Machine-learning estimates for possibly hypothetical materials:

Cu3RuO3F3 (space group R3); ML-r2SCAN; figure of merit ρ0λ: 122 ×10⁻¹⁶ Ω m²
Ge4Y5 (space group C2/m); ML-r2SCAN; figure of merit ρ0λ: 35.4 ×10⁻¹⁶ Ω m²
Sr2Fe2Al (space group P4/mbm); ML-r2SCAN; figure of merit ρ0λ: 29.8 ×10⁻¹⁶ Ω m²
Hf5Rh3 (space group P63/mcm); ML-r2SCAN; figure of merit ρ0λ: 19.0 ×10⁻¹⁶ Ω m²
Cr4P3 (space group Pnma); ML-r2SCAN; figure of merit ρ0λ: 48.6 ×10⁻¹⁶ Ω m²
AlTe3 (space group Amm2); ML-r²SCAN+rVV10; figure of merit ρ0λ: 28.0 ×10⁻¹⁶ Ω m²
Au2Ca8Ga3 (space group P42/m); ML-r2SCAN; figure of merit ρ0λ: 37.9 ×10⁻¹⁶ Ω m²
BaGa6In3Sr (space group P-62m); ML-r2SCAN; figure of merit ρ0λ: 20.2 ×10⁻¹⁶ Ω m²
Cu2Ge3Y3 (space group Cmcm); ML-r2SCAN; figure of merit ρ0λ: 30.9 ×10⁻¹⁶ Ω m²
LaPt2Si2 (space group P4/nmm); ML-r²SCAN+rVV10; figure of merit ρ0λ: 13.7 ×10⁻¹⁶ Ω m²
Sr3Be4VGa3Si3Ru7 (space group P4mm); ML-r2SCAN; figure of merit ρ0λ: 26.1 ×10⁻¹⁶ Ω m²
GaScZn2 (space group P4/mmm); ML-r2SCAN; figure of merit ρ0λ: 9.8 ×10⁻¹⁶ Ω m²